Rough figures, taken from calculations and perturbed at random

We ran approximate HSE06 on the nearest-neighbour pair of an empty Ga lattice site and Sn on the Ga sublattice in wurtzite GaN and found that its energy gain upon Sn_Ga(+1) + v_Ga(-2) → Sn_Ga–v_Ga(-1) is 1.06 eV.
When Mg on Hf's site next to W on Hf's site in monoclinic HfO2 is calculated with approximate HSE06 (remark: the host may rearrange around Mg_Hf–W_Hf(+2)), the pair binding energy at total charge +2 is 0.79 eV.